formula; symmetry; theory; √⟨v_F²⟩ [×10⁵ m/s]
tetragonal Ca3LaGe4; P4/mmm; ML-r2SCAN meta-GGA; 5.64
SrLaAuCu; F-43m; ML-r2SCAN meta-GGA; 5.26
orthorhombic ZrMnSi2; Cmcm; ML-r2SCAN meta-GGA; 2.73
orthorhombic Ta11TiNb7W; Pmmm; ML-r2SCAN meta-GGA; 4.38
hexagonal Ru4ZnGaC2; P-6m2; ML-r2SCAN meta-GGA; 4.19
monoclinic Sc2Hf3TiN6; C2/m; ML-r2SCAN meta-GGA; 6.59
rhombohedral Sc2V2Ga13Co; R-3m; ML-r2SCAN meta-GGA; 4.12
triclinic In4Ag3Ca5; P-1; ML-r2SCAN meta-GGA; 5.02
La2InAl; P21/m; ML-r2SCAN meta-GGA; 3.03
tetragonal Mg3Au2Ge; P4/mmm; ML-r2SCAN meta-GGA; 13.0
tetragonal ZrV2Al4; I4/mmm; ML-r2SCAN meta-GGA; 2.84
monoclinic Sr3PdP; P2/m; ML-r2SCAN+rVV10; 3.33